Learned estimates of DFT results for possibly hypothetical materials:

[ML-r2SCAN+rVV10] RbCdAgTe4Se (P21/c): elastic shear modulus = 11 GPa